Estimated by a model fitted to DFT

Compound & Theory & Work of separation [J/m²] \\
\hline
TiN(100) deposited on Cs(110) & surrogate r²SCAN+rVV10 & 0.35 \\